Surrogate-model predictions

[ML-r2SCAN] ZrO2 [P42/nmc], migration of interstitial germanium, tetragonal, charge +2: hopping barrier for long-range diffusion = 1.73 eV
[ML-predicted r2SCAN] HfO2 [P21/c], Cr interstitial in charge state +2, monoclinic: hopping barrier for long-range diffusion = 2.85 eV
[surrogate HSE06] ZrSiO4 [I41/amd], germanium migration by the interstitial mechanism, zircon-type, charge +4: migration barrier = 1.05 eV
[ML-HSE06] CdTe [F-43m], Sn_Cd with a neighbouring V_Cd in charge state 0, zinc-blende: activation energy for migration = 1.5 eV
[ML-estimated r2SCAN] bixbyite Sc2O3, Pd(i) in charge state +1: migration barrier = 1.06 eV
[ML-r2SCAN] 3C-SiC, Ta_C-V_C pair in the 0 charge state: hopping barrier for long-range diffusion = 5.32 eV
[surrogate r2SCAN] GaN [P63mc], Co atom at an interstitial site in charge state +3, wurtzite: long-range migration barrier = 1.98 eV
[estimated HSE06] Al2O3 [C2/m], C migration by the interstitial mechanism, θ-phase, charge 0: migration barrier = 1.55 eV
[ML-r2SCAN] BN [F-43m], Se hopping via vacancies, zinc-blende, on N's site, paired with a vacancy of N, charge 0: long-range migration barrier = 7.5 eV
[ML-predicted HSE06] zinc-blende GaAs, S(i) [+1]: energy barrier for diffusion (excluding formation) = 1.08 eV
[estimated HSE06] HfSiO4 [I41/amd], Mo interstitial with charge +6, zircon-type: activation energy for migration = 1.41 eV
[ML-estimated HSE06] ZnS [F-43m], interstitial Ti diffusion, zinc-blende, charge +1: hopping barrier for long-range diffusion = 1.34 eV
[ML-HSE06] InP, Te_i [0], zinc-blende: activation energy for migration = 0.96 eV
[estimated r2SCAN] GeO2 [P3121], B_i in charge state +1, α-quartz: hopping barrier for long-range diffusion = 1.51 eV